These calculated values have been blurred a little, so none is exact

approximate HSE06 run on 4H-SiC, defect pair of substitutional nitrogen on the carbon site and a silicon vacancy (N_C–V_Si) (remark: N_C–v_Si can rearrange into a lower defect) finished: (+1/0) CTL above the VBM = -0.01 eV
approximate HSE06 run on β-Ga2O3, defect pair of substitutional hafnium on the gallium site and substitutional magnesium on the gallium site (Hf_Ga–Mg_Ga) finished: pairing energy for n-type limit, EF = Ec (positive means attraction) = 0.81 eV
approximate HSE06 run on θ-Al2O3 in C2/m, No. 12, diffusion of aluminum-site hafnium via aluminum vacancies, 2- charge state finished: migration energy barrier along the [0 1 0] direction = 2.64 eV
approximate HSE06 run on baddeleyite-type HfO2, defect pair of substitutional nitrogen on the oxygen site and substitutional niobium on the hafnium site (N_O–Nb_Hf) finished: pairing energy for neutral pair from neutral constituents (positive means attraction) = 3.22 eV